1. LaSi/4H-SiC (0001) interface: ML-r2SCAN areal energy density of the interface 1.82 J/m²
2. tetragonal K3Rb10YTl8Te12 [I4/m]: ML-r²SCAN+rVV10 effective mass (holes) 1.58 mₑ
3. Ti6GaSi2B2 [Pm], (110) surface: ML-r2SCAN work function φ 4.20 eV
4. non-crystalline S0.72Al0.28: ML-r²SCAN+D3 (remark: a learned potential made the glass) estimated band gap excluding tail states 2.36 eV
5. cubic CdY2Bi2BaO4 [F-43m]: ML-r2SCAN estimated bandgap 0.00 eV
6. tetragonal SrFe2Sb2 [I4/mmm], (001) surface plane: ML-r2SCAN DFT-r2SCAN NH3 adsorption energy -0.63 eV
7. trigonal LaAl8Cd9Au6 [P3m1]: ML-r2SCAN estimated bandgap 0.00 eV
8. IrSb/a-ZrO2 interface: ML-r2SCAN (remark: a learned potential made the glass) unrelaxed W_ad 0.15 J/m²
9. nickel, Ca as a dilute alloying solute: ML-r2SCAN solution energy E_sol (elemental solute reference) 1.81 eV
10. tetragonal TiNi9As2 [P4/mmm]: ML-r2SCAN Drude plasma frequency 2.60 eV
11. non-crystalline silicon tantalum titanium oxynitride (Si0.51Ta0.41Ti0.08O1.196N0.673): ML-r2SCAN (remark: a learned potential made the glass) estimated band gap including tail states 2.25 eV
12. P63mc CdS (10-10)/R-3m B6P (10-11): ML-r²SCAN+rVV10 with HSE06 band edges valence band lineup (CdS measured from B6P) -0.33 eV
13. amorphous As37Al38Ta25 oxide: ML-r2SCAN (remark: a learned potential made the glass) estimated band gap including tail states 3.64 eV
14. monoclinic Cd2GaSbN4 [Pc], temperature: 300: ML-r2SCAN isotopically pure average lattice thermal conductivity at 300 K (r2SCAN, BTE) 23.3 W/(m·K)
15. double perovskite strontium yttrium tantalate: ML-HSE06 estimated bandgap 5.49 eV
16. monoclinic Ti22N29 [C2/m]: ML-HSE06 estimated bandgap 0.00 eV